Estimates, from a fitted model

For each compound: ML-estimated coefficient of linear thermal expansion [10⁻⁶/K]; ML-estimated atomic volume [Å³]; ML-estimated bulk modulus [GPa]
Cr0.6K0.4, 29.5 28.9 19.1
TbDyHf2O7 [Fm-3m], 7.8 13.13 172
Na2LiGaP2, 21.5 19.40 39.2
BeV2CuO7, 5.5 12.30 70
BaBiO(AsO4), 12.7 16.34 51
Mo2PrAlC2, 8.3 14.69 160
Na4W2Cl10O, 28.4 23.8 20.8
ZrTa2O7 [C2/m], 3.7 12.62 170
Ba6Eu(BrF6)2, 20.0 20.1 52
Ti6GaSiC4, 9.5 12.21 170
EuHfO3, 6.9 13.72 159
Ag2HgSiS4, 6.5 22.0 58
Ca3As4In2 [C2/c], 14.0 25.7 50.1
BrCl8CsI3Sb, 34.4 33.6 10.3
ZrGeSn, 12.1 20.3 105
Pr3VNi3, 13.4 20.6 64